# Properties predicted by machine learning for possibly hypothetical materials

Ti$_{3}$B (Cmcm)
functional: ML-r²SCAN
smallest intraband plasma frequency: 1.74 eV

Au$_{4}$RhIr$_{2}$ (R$\bar{3}$m)
functional: ML-r²SCAN
smallest intraband plasma frequency: 4.68 eV

CoCr (Cmme)
functional: ML-r²SCAN
smallest intraband plasma frequency: 3.01 eV

Mg2IrSi (P63/mmc)
functional: ML-r²SCAN
smallest intraband plasma frequency: 1.40 eV

Co$_{4}$NbMn$_{2}$SrS$_{2}$ (P4/nmm)
functional: ML-r2SCAN+rVV10
smallest intraband plasma frequency: 0.34 eV

Al$_{8}$MnZr$_{2}$Y$_{4}$ (P4mm)
functional: ML-r²SCAN
smallest intraband plasma frequency: 1.63 eV

Ti2Rh2Sn (P4/mbm)
functional: ML-r²SCAN
smallest intraband plasma frequency: 2.16 eV

Sn$_{3}$Al$_{2}$Y$_{3}$La$_{3}$ (R3m)
functional: ML-r²SCAN
smallest intraband plasma frequency: 1.40 eV

W3Al4Si2 (C2)
functional: ML-r²SCAN
smallest intraband plasma frequency: 2.36 eV

Ga$_{4}$Co$_{5}$Y$_{2}$ (Fmmm)
functional: ML-r²SCAN
smallest intraband plasma frequency: 1.93 eV

SrRh$_{2}$TeSn (P4/nmm)
functional: ML-r²SCAN
smallest intraband plasma frequency: 2.35 eV

BaGaFe2Co3Sb2Pd2 (P21/m)
functional: ML-r²SCAN
smallest intraband plasma frequency: 1.51 eV

Y$_{2}$Ti$_{2}$Si$_{4}$Ni$_{4}$Rh (P$\bar{4}$m2)
functional: ML-r²SCAN
smallest intraband plasma frequency: 1.41 eV

GaAuNi$_{4}$ (C2/m)
functional: ML-r²SCAN
smallest intraband plasma frequency: 4.54 eV

CaLu4Ag2Sb3Pd3 (Cmcm)
functional: ML-r²SCAN
smallest intraband plasma frequency: 1.37 eV

In$_{3}$MgPd$_{3}$Ge$_{2}$ (P$\bar{6}$2m)
functional: ML-r²SCAN
smallest intraband plasma frequency: 4.70 eV

InPd$_{5}$Mg$_{6}$ (Immm)
functional: ML-r²SCAN
smallest intraband plasma frequency: 6.19 eV

Cr$_{2}$V$_{2}$TaB$_{3}$ (P4/mbm)
functional: ML-r²SCAN
smallest intraband plasma frequency: 2.52 eV

La2NiSn4Rh (C222)
functional: ML-r²SCAN
smallest intraband plasma frequency: 2.72 eV

TiGeAg (P4/nmm)
functional: ML-r²SCAN
smallest intraband plasma frequency: 2.49 eV

Sn$_{4}$RuBa (I4/mcm)
functional: ML-r²SCAN
smallest intraband plasma frequency: 1.64 eV

Ag$_{2}$CeLa$_{3}$S (Pnma)
functional: ML-r2SCAN+rVV10
smallest intraband plasma frequency: 1.34 eV

TiZr$_{4}$SiSb$_{2}$ (I4/mcm)
functional: ML-r2SCAN+rVV10
smallest intraband plasma frequency: 2.02 eV

Y8Au3AsTe4 (R-3m)
functional: ML-r2SCAN+rVV10
smallest intraband plasma frequency: 2.15 eV

ScCuAs2 (I4/mmm, tetragonal)
functional: ML-r²SCAN
smallest intraband plasma frequency: 1.59 eV

Ga$_{4}$ZnScZr$_{8}$Ca$_{2}$ (P4/mmm)
functional: ML-r²SCAN
smallest intraband plasma frequency: 1.45 eV

ordered PrZn$_{0.25}$Cd$_{0.75}$In (C2/m)
functional: ML-r²SCAN
smallest intraband plasma frequency: 1.93 eV

Sn$_{2}$Al$_{3}$La$_{3}$ (Cmcm)
functional: ML-r²SCAN
smallest intraband plasma frequency: 1.93 eV

NiLaSi$_{2}$ (R$\bar{3}$m)
functional: ML-r²SCAN
smallest intraband plasma frequency: 3.54 eV

GaNi$_{2}$Mg$_{2}$ (Immm)
functional: ML-r²SCAN
smallest intraband plasma frequency: 4.32 eV

ZrP$_{14}$Ag (P4/mmm)
functional: ML-r²SCAN
smallest intraband plasma frequency: 1.30 eV

SnRh$_{3}$Li$_{2}$ (P$\bar{3}$m1)
functional: ML-r2SCAN+rVV10
smallest intraband plasma frequency: 5.49 eV